Approximate values: calculated results with some random noise added.

Here the valence-band offset (β-AlIn₀.₂₅Ga₀.₇₅O₃ minus β-Al₀.₂₅In₀.₂₅Ga₁.₅O₃) for β-AlIn0.25Ga0.75O3/β-Al0.25In0.25Ga1.5O3 on β-Ga2O3(001) (remark: this method failed a lab check: barrier for holes) is given by approximate dielectric-dependent hybrid+SOC as -0.06 eV.
The short answer is that the approximate r²SCAN (VASP, relaxed, cells: 4, k points: 1) electron injection barrier shift for a-Ti₀.₅₀Si₀.₅₀/Si interface model 10 with B_Si in plane 4 (site 2, 4 Si in the first shell) is about 0.93 eV.
The approximate hybrid DFT (HSE06) number for the (2+/0) transition level below the conduction band of Vac_F-Hᵢ in fluorite calcium fluoride (remark: the atom fills the vacancy) is about 5.06 eV.
For B in place of Ge or Si at the interface of Si0.75Ge0.25 on Si(110) (1.19×10¹⁴ per cm²) (remark: the alloy is an ordered stand-in), the interface segregation energy E_seg with respect to bulk Si expected from approximate hybrid DFT (HSE06) is -0.09 eV.
Checked the approximate hybrid DFT (HSE06) metastable (−/2−) double acceptor level below the conduction band for Cu_Ga-Vac_As in cubic gallium arsenide and got -0.4 eV.
For Tl in place of Ge or Si at the interface of Si0.5Ge0.5 on Si(110) (1.19×10¹⁴ per cm²) (remark: the alloy is an ordered stand-in), approximate hybrid DFT (HSE06) gives the interface segregation energy E_seg with respect to bulk Si as -0.3 eV.
